Q: What does ML-r2SCAN meta-GGA give for CaTi₂O₅ (Pnma, orthorhombic)?
A: The sum of IR intensities is 9423 km/mol.

Task: estimate the ML-r2SCAN meta-GGA result for GdY₆Ag₃Se₁₂ (P2₁/c, monoclinic).
Answer: sum of IR intensities 5702 km/mol

Task: estimate the ML-r2SCAN+U and HSE06 result for AgTi(PO₄)₂ (C2, monoclinic).
Answer: sum of IR intensities 17939 km/mol

Q: What does ML-r2SCAN meta-GGA give for GaV₃O₉ (C2/c, monoclinic)?
A: The sum of IR intensities is 16460 km/mol.

Task: estimate the ML-r2SCAN meta-GGA result for CaSO₂ (R-3m, rhombohedral).
Answer: sum of IR intensities 2050 km/mol

Task: estimate the ML-r2SCAN+U and HSE06 result for Be₂MoO₄ (Pbca, orthorhombic).
Answer: sum of IR intensities 7326 km/mol

Task: estimate the ML-r2SCAN meta-GGA result for Ba(AlF₄)₂ (Pmm2, orthorhombic).
Answer: sum of IR intensities 3430 km/mol

Q: What does ML-r2SCAN meta-GGA give for Nd₅AgS₈ (Pmm2, orthorhombic)?
A: The sum of IR intensities is 7092 km/mol.

Q: What does ML-r2SCAN+U and HSE06 give for Sr7Cu16ZnO24 (Pm)?
A: The sum of IR intensities is 14197 km/mol.

Q: What does ML-r2SCAN meta-GGA give for Sr₂Ca₄C₃O₁₂ (I4₁/a, tetragonal)?
A: The sum of IR intensities is 15311 km/mol.

Task: estimate the ML-r2SCAN meta-GGA result for Ba₅Y₂O₈ (I4/mmm, tetragonal).
Answer: sum of IR intensities 11456 km/mol

Task: estimate the ML-r2SCAN meta-GGA result for HfSn₂PdO₆ (Pmn2₁, orthorhombic).
Answer: sum of IR intensities 9086 km/mol

Task: estimate the ML-r2SCAN+rVV10 and r2SCAN result for Ti2BiSb3Se11 (P21/c).
Answer: sum of IR intensities 7602 km/mol

Q: What does ML-r2SCAN meta-GGA give for MgSi₂Se₅ (C2/m, monoclinic)?
A: The sum of IR intensities is 2489 km/mol.

Task: estimate the ML-r2SCAN and HSE06 result for Ca4InS(BS3)3 (Cm).
Answer: sum of IR intensities 8289 km/mol

Q: What does ML-r2SCAN meta-GGA give for Ba3Sc2N4 (P212121)?
A: The sum of IR intensities is 11751 km/mol.

Q: What does ML-r2SCAN meta-GGA give for LaAsOS₂ (P4/nmm, tetragonal)?
A: The sum of IR intensities is 7403 km/mol.

Task: estimate the ML-r2SCAN meta-GGA result for AgHoO₂ (P2₁/c, monoclinic).
Answer: sum of IR intensities 2648 km/mol

Task: estimate the ML-r2SCAN meta-GGA result for Sr₄Ti₅Zr₄O₂₂ (C2/m, monoclinic).
Answer: sum of IR intensities 48618 km/mol

Q: What does ML-r2SCAN+U and HSE06 give for CuTlF₆ (R-3, rhombohedral)?
A: The sum of IR intensities is 2414 km/mol.

Task: estimate the ML-r2SCAN meta-GGA result for Cs₂TeO₃ (caesium tellurite) (Cmm2, orthorhombic).
Answer: sum of IR intensities 2124 km/mol

Task: estimate the ML-r2SCAN meta-GGA result for Al₃P₇N₁₀O₃ (P2₁/c, monoclinic).
Answer: sum of IR intensities 27861 km/mol

Task: estimate the ML-r2SCAN meta-GGA result for BiPuO₄Cl (C2/m, monoclinic).
Answer: sum of IR intensities 6530 km/mol

Task: estimate the ML-r2SCAN meta-GGA result for Cd₂TiO₄ (Fddd, orthorhombic).
Answer: sum of IR intensities 5166 km/mol

Task: estimate the ML-r2SCAN meta-GGA result for AgIn₂AsS₂ (Cc, monoclinic).
Answer: sum of IR intensities 1633 km/mol

Q: What does ML-r2SCAN and HSE06 give for ZnCoSe₂ (P-4m2, tetragonal)?
A: The sum of IR intensities is 548 km/mol.

Q: What does ML-r2SCAN+rVV10 and r2SCAN give for AgBi₅S₈ (F-43m, cubic)?
A: The sum of IR intensities is 8326 km/mol.

Task: estimate the ML-r2SCAN meta-GGA result for ZrMoO₄ (C2/c, monoclinic).
Answer: sum of IR intensities 8052 km/mol

Q: What does ML-r2SCAN meta-GGA give for Ta12WO33 (C2)?
A: The sum of IR intensities is 48618 km/mol.

Q: What does ML-r2SCAN meta-GGA give for CuScOSe (P4/nmm, tetragonal)?
A: The sum of IR intensities is 3373 km/mol.

Task: estimate the ML-r2SCAN+rVV10 and r2SCAN result for Er₂HfS₅ (Cmc2₁, orthorhombic).
Answer: sum of IR intensities 3938 km/mol

Q: What does ML-r2SCAN+U and HSE06 give for Mg₂V₃O₈ (P1, triclinic)?
A: The sum of IR intensities is 14346 km/mol.